{"compound": "Sr10ZnIn8Ga4Cu2", "space_group": "R3m, No. 160", "method": "ML-r2SCAN", "universal anisotropy index": 0.209}
{"compound": "ZnTa4Pt5", "space_group": "P4/mmm", "method": "ML-r2SCAN", "unscreened plasma energy of free electrons [eV]": 5.46}
{"compound": "Bi6HfO8(VO4)2", "space_group": "C2", "system": "interstitial O, in the growth that favours it most", "method": "ML-r²SCAN with HSE06 band edges", "remark": "further charges may be stable", "formation energy with Fermi level at valence band top (charge 0) [eV]": 2.18}
{"compound": "Na3Pu2TiS6", "space_group": "C2/m, No. 12", "method": "ML-r2SCAN", "hole mass (along c) [m_e]": 6.6}